Rough figures, taken from calculations and perturbed at random

## wurtzite GaN, complex of S at a N site and interstitial N
approximate HSE06 results
thermodynamic +1/0 level above the valence band: 0.72 eV

## HfO2 (space group Pca21), yttrium in place of one hafnium atom beside a N_O substitution
approximate HSE06 results
energy of the +2/+1 transition above the valence band top: 2.18 eV